P63/mmc Zr2InN(0001) on P63/mmc Ti3Al(0001) was studied in ML-r²SCAN+rVV10 (remark: this method failed a lab check), where its work of separation equals 4.24 J/m². Within ML-DFT (r2SCAN), the neutral O vacancy (V_O) in La₂SiO₄ (Pc, no. 7) (in the oxygen-rich limit) is found to have a defect formation energy of 6.11 eV. amorphous Si81N11H8 at 2.334 g/cm³ was studied in ML-r²SCAN+rVV10 (remark: a learned potential made the glass), where its Young's modulus equals 115 GPa. the InGaP₂ (001)–ZrNi interface was studied in ML-r²SCAN with HSE06 band edges (remark: this method failed a lab check), where its electron barrier equals 0.69 eV. La (111) bonded to anatase-structured TiO₂ (101) was studied in ML-r²SCAN+rVV10 with HSE06 band edges, where its electron barrier equals 0.06 eV. Within ML-r²SCAN+rVV10, the (001) surface of HoAu8Al14 (I4/mmm) is found to have a work function of 4.37 eV. Y migration by the interstitial mechanism in YAg2ScS4 (P2/m) (charge: 1, path: the easiest) was studied in ML-HSE06 on a learned potential's paths, where its migration barrier equals 1.20 eV. Ca₈Te₆SeS (P3m1, no. 156) was studied in ML-r²SCAN+rVV10, where its predicted band gap equals 1.98 eV. Within ML-DFT (r2SCAN), Zn₅Cu₄La₂ (Fmmm, no. 69) is found to have a predicted band gap of 0.00 eV. Within ML-r²SCAN+rVV10, hexagonal AlN (11-20) grown on orthorhombic BaSiO₃ (001) (remark: this method failed a lab check) is found to have a work of separation of 1.34 J/m². The neutral Nd vacancy (V_Nd) in CoNdGe₃ (I4mm, no. 107) (in the neodymium-rich limit) was studied in ML-DFT (r2SCAN), where its defect formation energy equals 3.99 eV. Within ML-r²SCAN+rVV10 with HSE06 band edges, orthorhombic BaGeO₃ (001) on cubic BeS (110) is found to have a valence offset (film less substrate) of -1.78 eV. Within ML-DFT (r2SCAN), MnCu7 (Fm-3m) is found to have a mean linear thermal expansion at 300 K of 15.3 ppm/K. Within ML-hybrid DFT (HSE06), Ir₂AlO₆ (P321, no. 150) is found to have a predicted band gap of 0.07 eV. a (111)-oriented Pd₅Li₆As surface (P2/m, no. 10) was studied in ML-DFT (r2SCAN), where its work function equals 3.59 eV. Within ML-r²SCAN with HSE06 band edges, a Se substitutional on Bi (Se_Bi) in Bi₂Si₂O₇ (C2/m, no. 12) (remark: further charges may be stable) is found to have a transition level above valence band (0/-1) of 1.82 eV.